# Predictions of a model fitted to DFT for known or invented materials (not first-principles results)

Calculations on rhombohedral TaAl₇Ni₃Sn₇Mo₁₄ [R3̄m] with ML-r²SCAN yield a magnetization M of 0.001 μ_B/atom.

Calculations on orthorhombic LaZrO₂As [Pnma] with ML-r²SCAN yield a vibrational energy at 0 K of 46.2 meV/atom.

Calculations on monoclinic W₅Pt₇ [C2] with ML-r²SCAN yield an atomisation energy per atom of 6.86 eV/atom.

With ML-r²SCAN, we obtain for cubic TiVCoGe [F4̄3m] a magnetization of 0.467 T.

Calculations on Yb3UO6Cl3 [P63/m] with ML-r²SCAN yield a phonon contribution to the Helmholtz free energy (T = 100 K) of 47.0 meV/atom.

With ML-r²SCAN, we obtain for trigonal Ba₈Sr₃Co₄Pd₁₅O₄₅ [P3̄m1] a valence-band separation Ev1 − Ev2 of 0.003 eV.

With ML-r2SCAN, against HSE06's band edges, we obtain for tungsten on the silver site (WAg) in triclinic Ag₃Cu₃P₂S₈ [P1] a deepest defect level measured from the nearest band edge of 1.10 eV.

With ML-r²SCAN, we obtain for cubic Y₁₂Au₆Si [Im3̄] (remark: probably metallic, and in good metals electrons carry most of the heat) a κL,min of 0.457 W/(m·K).

With ML-r²SCAN, we obtain for tetragonal Sr₃Cd₈Ge₄ [I4/mmm] a reflectivity at 450 nm of 55.6 %.

With ML-r2SCAN+U shifted to the HSE06 gap, we obtain for monoclinic V₇Cu₂HO₁₄ [P2₁] an estimated absorption threshold measured from the band-gap energy of 0.031 eV.

With ML-r²SCAN, we obtain for cubic barium fluoride [Fm3̄m] a highest phonon frequency ω_max of 329 1/cm.

With ML-r²SCAN, we obtain for Nb6GaCo9Ir [P4/mmm] a normalized volume derivative of the magnetic moment, (V/M)(dM/dV) of 1.35.